Task: estimate the ML-r2SCAN+rVV10 result for amorphous In50Zn27Mg23 oxide (remark: a learned potential made the glass).
Answer: volumetric mass density 5.9 g/cm^3

Task: estimate the ML-r2SCAN+rVV10 result for amorphous Al0.78Ga0.13Ta0.09O1.156N0.289 (remark: a learned potential made the glass).
Answer: volumetric mass density 4.2 g/cm^3

Task: estimate the ML-r2SCAN+rVV10 result for amorphous Si83Mg9Ca8 oxynitride with 20% N (remark: a learned potential made the glass).
Answer: volumetric mass density 2.6 g/cm^3

Q: What does ML-r2SCAN+rVV10 give for amorphous Sn16Ge47Se37 (remark: a learned potential made the glass)?
A: The volumetric mass density is 5.3 g/cm^3.

Task: estimate the ML-r2SCAN+rVV10 result for amorphous Sn46Zn25Zr15In14 oxide (remark: a learned potential made the glass).
Answer: volumetric mass density 6.3 g/cm^3

Q: What does ML-r2SCAN+rVV10 give for amorphous Hf51Ni37Si12 oxide (remark: a learned potential made the glass)?
A: The volumetric mass density is 7.7 g/cm^3.

Q: What does ML-DFT (r2SCAN) give for amorphous Ti44Nb32Si12B12 (remark: a learned potential made the glass)?
A: The volumetric mass density is 5.9 g/cm^3.

Q: What does ML-r2SCAN+rVV10 give for amorphous 44TiO2·29ZrO2·16MgO·11SiO2 (remark: a learned potential made the glass)?
A: The volumetric mass density is 4.1 g/cm^3.

Q: What does ML-r2SCAN+rVV10 give for amorphous Ge59Te28S13 (remark: a learned potential made the glass)?
A: The volumetric mass density is 5.1 g/cm^3.

Task: estimate the ML-r2SCAN+rVV10 result for amorphous 52WO3·29SiO2·19ZrO2 (remark: a learned potential made the glass).
Answer: volumetric mass density 4.6 g/cm^3

Task: estimate the ML-DFT (r2SCAN) result for amorphous Co53Zr32B15 (remark: a learned potential made the glass).
Answer: volumetric mass density 7.6 g/cm^3

Task: estimate the ML-r2SCAN+rVV10 result for amorphous Hf0.56Si0.32Y0.12O1.011N0.619 (remark: a learned potential made the glass).
Answer: volumetric mass density 7.2 g/cm^3